Properties predicted by machine learning for possibly hypothetical materials (not calculations):

ML-r²SCAN predicts that AlCs$_{2}$NaP$_{2}$ (space group Ibam, No. 72) has a heat of formation of -0.7 eV atom⁻¹.